Estimates, from a fitted model

Columns: ML-estimated band gap [electron-volts]; ML-estimated volume per atom [Å³]; ML-estimated static dielectric constant
Cs<sub>2</sub>PdF<sub>2</sub>Cl<sub>3</sub>Bi 2.0 28.0 10.2
Hg<sub>2</sub>Zn<sub>0.18</sub>Cd<sub>0.02</sub>B<sub>2</sub>S<sub>5.2</sub> 2.4 20.8 11.5
LiNAs0.6H2.4I 2.9 17.95 5.8
InP<sub>0.89</sub>Sb<sub>0.11</sub> 1.1 26.3 13.5
Zn4SiGe3As8 1.3 22.2 13.8
Ag<sub>2</sub>MgSiSe<sub>4</sub> 2.5 24.5 8.4
CeCdP<sub>2</sub> 0.80 22.8 22.2
LaFeAsP3O12 3.5 12.72 8.6
Sr2AsInSe5 2.0 27.1 19.6
TbSbO<sub>3</sub> 3.2 15.79 14.1
Lu<sub>2</sub>K<sub>3</sub>P<sub>3</sub>O<sub>12</sub> 7.0 13.88 8.4
Cd2Cs2Te3 2.4 40.1 9.6
Y1.8Yb0.2Mo3O12 3.6 16.14 8.8
BaIn<sub>2</sub>As<sub>1.6</sub>P<sub>2.4</sub>O<sub>14</sub> 3.9 13.44 8.4
Cs5Sb(AsSe3)4 1.6 34.3 10.8
Mo<sub>4</sub>RbZn<sub>3</sub>KO<sub>16</sub> 3.5 16.24 7.6
BaK<sub>4</sub>Se<sub>3</sub> 2.9 35.9 7.6
AgCoBr<sub>4</sub>O<sub>12</sub> 2.5 14.93 6.8
NaEuS2O8 2.9 12.53 7.9
MoCaSr<sub>2</sub>S<sub>6</sub> 1.6 24.2 14.3
Sr<sub>0.2</sub>Ca<sub>0.8</sub>Se 3.8 26.8 10.1
FeBa<sub>3</sub>Se<sub>4</sub>Cl 1.3 29.8 12.9
CsGaGe₂S₆ 3.3 25.9 8.7
Sr<sub>0.67</sub>Eu<sub>1.33</sub>GeSe<sub>4</sub> 1.9 28.1 11.6